crystal	symmetry	method	remark	result
Cs3Rb3SrI8	R-3m	ML-HSE06 hybrid DFT	-	ε(0) 5.39
Rb$_{2}$CaBe$_{2}$Se$_{4}$	C2/m	ML-r2SCAN+rVV10	-	electron effective mass m* 0.51 m0
junction between Pb$_{0.5}$Ba$_{0.5}$HfO$_{3}$ and LaScO$_{3}$ (substrate: SrTiO$_{3}$(001))	-	an ML model of a dielectric-dependent hybrid + SOC	this method failed a lab check	conduction band offset ΔE$_{c}$ (positive if lower in the first layer) 1.89 eV
Ti$_{7}$Zn$_{5}$Fe$_{4}$MoRu	P6$_{3}$mc	ML-r2SCAN meta-GGA	-	modulus of elasticity in shear 62 GPa